Estimated by a model fitted to DFT

V (110) on MgWO4 (−111)
functional: surrogate r²SCAN+rVV10
remark: this method failed a lab check: a work of adhesion's change between two substrates
interfacial work of separation: 2.88 J/m²